Estimates, from a fitted model

Columns: ML-estimated atomic volume [Å³/atom]; ML-estimated bulk modulus [GPa]; ML-estimated modulus of rigidity [GPa]; ML-estimated elastic modulus E [GPa]; ML-estimated Debye temperature [kelvin]
CaF8Cl2O4: 14.81 12.7 6.4 16.5 210
BaFe0.9Ca0.1O2.62: 14.67 111 48.2 125 370
W4F8Br2O13: 14.85 24.7 15.4 38.8 220
Ca0.92Sr0.08TiO3: 11.30 175 106 258 630
TlPH5O4F3: 11.81 18.9 8.4 21.5 220
monoclinic Mn2AgPdF11 (C2/m, no. 12): 13.48 29.7 15.8 40.4 250
Ca3LuCo3SiO11: 11.51 141 60 154 470
Gd3GaO: 21.7 84 47.6 117 260
AlSb4Cl4: 31.8 14.4 7.5 18.7 150
Ba2Sc4Si4P2O19: 12.61 110 59 154 550
P-1 Na2ZnH4(TeO5)2: 10.44 55 32.3 81 390
LaCu1.2375Ru0.0125As2: 20.3 89 41.9 106 290
BaCaGe: 33.3 32.3 18.7 45.1 220
TaReO4: 11.30 246 108 276 460
Hf3Ti3Ga3N5: 12.70 191 112 277 450
K0.99Na0.01AlSiO4: 14.38 58 35.1 86 500
ScAg4Ga: 17.35 95 40.9 115 270
NiW: 13.19 271 125 329 400
CaCoF5: 14.07 47.4 27.1 69 370
CsFeAs2O7: 15.39 54 30.7 78 340
S0.02Cu0.98P2H4O4: 10.96 26.0 14.8 38.5 340
PtC2: 11.32 183 100 244 380
triclinic YH6Br3N2 (P-1, no. 2): 15.82 16.7 9.2 23.0 210
MgV2SnO7: 13.10 95 42.6 112 430